compound & system & functional & remark & result \\
\hline
beta-O3Te & Br incorporated on the Te sublattice & ML-r2SCAN with HSE06 band edges & further charges may be stable & ε(+1/0) − Ev 1.98 eV \\
amorphous In59Sn23Zn13Mg5 oxide & - & ML-r2SCAN+rVV10 & a learned potential made the glass & formation energy E_f -1.80 eV/atom \\